Neural-network predictions for possibly hypothetical materials (not calculations):

We ran ML-r2SCAN with HSE06 band edges on a LaGa2 contact to Si(111), with interfacial F (remark: this method failed a lab check) and found that its n-type Schottky barrier is 0.38 eV.